ML-r2SCAN+rVV10 predicts that monoclinic LaAcTc2O10 (space group Pc, monoclinic) has a static relative permittivity of 10.7.
ML-PBEsol+U predicts that LaGd2CuO6 (space group P-1) has a static relative permittivity of 20.0.
ML-r2SCAN+U and HSE06 predicts that tetragonal Tm2TeWO5 (space group I-4m2, tetragonal) has a static relative permittivity of 17.4.
ML-r2SCAN predicts that trigonal BaFe2SnO6 (space group P31m, trigonal) has a static relative permittivity of 14.4.
ML-r2SCAN and PBEsol+U predicts that rhombohedral Cu2MnSiTe4 (space group R3, rhombohedral) has a static relative permittivity of 13.7.
ML-r2SCAN predicts that monoclinic SrLi6F8 (space group C2/c, monoclinic) has a static relative permittivity of 7.4.
ML-r2SCAN gives tetragonal Sr2CdWO6 (space group I4/m, tetragonal) a static relative permittivity of 26.3.
ML-r2SCAN gives BiLuO3 (space group Pnma) a static relative permittivity of 40.6.
ML-r2SCAN and HSE06 predicts that orthorhombic Ba3UNiO7 (space group Amm2, orthorhombic) has a static relative permittivity of 16.1.
ML-r2SCAN predicts that MgAg2S4 (space group P21/m) has a static relative permittivity of 13.1.
ML-r2SCAN+U, with HSE06's ε∞ predicts that monoclinic KMnH2BP2O9 (space group P21/c, monoclinic) has a static relative permittivity of 6.40.
ML-r2SCAN+U and HSE06 predicts that Rb14Ba6Nb3Cu15O31 (space group R-3) has a static relative permittivity of 10.1.